A fitted model's guesses for known or invented materials (not first-principles results):

[ML-r2SCAN with HSE06 band edges] CaB4O7 (Pmn21), Ga on B's site, in the growth that favours it most (remark: further charges may be stable): formation energy for E_F in the middle of the band gap = 1.87 eV
[ML-r2SCAN with HSE06 band edges] h-yttrium indate, Mg_In, in the growth regime where the defect forms most readily (remark: further charges may be stable): formation energy for E_F in the middle of the band gap = 0.78 eV